Rough figures, taken from calculations and perturbed at random.

For the conduction band lineup (BaTiO₃ measured from MoSe₂) for orthorhombic BaTiO₃(100) grown on MoSe₂(0001), the approximate r²SCAN+rVV10 with HSE06 band edges value is about 1.2 eV.
The approximate r²SCAN+rVV10 with HSE06 band edges data give the conduction band lineup (BaCl₂ measured from SnO₂) for BaCl₂(100) grown on SnO₂(100) as 4.22 eV.
We report the approximate r²SCAN+rVV10 with HSE06 band edges conduction band lineup (GaSb measured from MoTe₂) for GaSb(110) grown on hexagonal MoTe₂(0001) as -0.07 eV.
The value we adopt for the approximate r²SCAN+rVV10 with HSE06 band edges conduction band lineup (SrCN₂ measured from TiO₂) of R-3m SrCN2(01-12) on I41/amd TiO2(112) is 2.76 eV.
